Estimated by a model fitted to DFT

Crystal	Method	Remark	Work of separation [J/m²]
trigonal Co2AlSi2 (0001)/cubic TmAu (111)	surrogate r2SCAN+rVV10	-	2.86
face-centered cubic Al (100)/α-Ti3SiC2 (10-12)	surrogate r2SCAN+rVV10	-	2.77
Ccce AuSn4(001) on I41/amd TbPO4(110)	surrogate r2SCAN+rVV10	this method failed a lab check: work of separation	0.41
face-centered cubic Pt (110)/monoclinic BiSe2 (10-1)	surrogate r2SCAN+rVV10	this method failed a lab check: work of separation	2.58
tetragonal YSi2 (001)/hexagonal TaSi2 (0001)	surrogate r2SCAN+rVV10	-	2.79
Fd-3m LaRu2(100) on Pm-3m LaAlO3(100)	surrogate r2SCAN+rVV10	this method failed a lab check: work of separation	2.12
Fm-3m ZrC(100) on Fm-3m Au(100)	surrogate r2SCAN+rVV10	-	2.29
orthorhombic GeAsSe (001)/cubic RuGe (100)	surrogate r2SCAN+rVV10	-	1.07
cubic La (100)/hexagonal LiPd (0001)	surrogate r2SCAN+rVV10	-	3.22
face-centered cubic Rh (111)/tetragonal BaHI (001)	surrogate r2SCAN+rVV10	this method failed a lab check: work of separation	0.88
Pm-3m ThTe(110) on P-4m2 InGaSb2(100) [zincblende (110)]	surrogate r2SCAN+rVV10	this method failed a lab check: work of separation	1.22
Im-3m W(100) on Pnma Nb2C(100)	surrogate r2SCAN+rVV10	-	5.86
cubic OsSi (110)/rhombohedral AlF3 (10-14)	surrogate r2SCAN+rVV10	-	0.58
tetragonal Cu2CdSiTe4 (001)/cubic KHgF3 (100)	surrogate r2SCAN+rVV10	-	0.81
P63/mmc Nb4AlC3(0001) on Cmcm ScGe2(010)	surrogate r2SCAN+rVV10	-	4.37
tetragonal CoSn2 (101)/cubic YP (100)	surrogate r2SCAN+rVV10	-	0.82